Compound; Method; Remark; W_sep (unrelaxed) [J/m²]
film of LaSr on a-ZrO₂; ML-r2SCAN meta-GGA; a learned potential made the glass; 3.36
IrTc on amorphous Al2O3; ML-r2SCAN meta-GGA; a learned potential made the glass; 1.90
largely disordered Zr3Ni on amorphous ZrO2; ML-r2SCAN meta-GGA; a learned potential made the glass; 4.34
film of Cd₃Pb on a-Al₂O₃; ML-r2SCAN meta-GGA; a learned potential made the glass; 0.40
film of VLa on a-ZrO₂; ML-r2SCAN meta-GGA; a learned potential made the glass; 3.62
film of Ba₃Al on a-Al₂O₃, with 7 interfacial O atoms per nm²; ML-r2SCAN meta-GGA; a learned potential made the glass; 2.32
film of AgIr on a-SiO₂; ML-r2SCAN meta-GGA; a learned potential made the glass; 0.25
film of crystalline Ti₃Hf on a-HfSiO₄; ML-r2SCAN meta-GGA; a learned potential made the glass; 3.50